At the ML-r2SCAN+rVV10 level, a PtCoO₂(011̄2)/CuAl₂(110) junction shows a shortest distance across of 1.85 Å. At the ML-r2SCAN+rVV10 level, a CaO(100)/LaYO₃(100) junction shows a shortest distance across of 2.29 Å. At the ML-r2SCAN+rVV10 level, R-3c Ni3C(10-14) on I4/mcm Zr2Si(101) shows a shortest distance across of 2.18 Å. At the ML-r2SCAN+rVV10 level, a K₂SO₄(100)/CaMnO₃(100) junction shows a shortest distance across of 2.34 Å.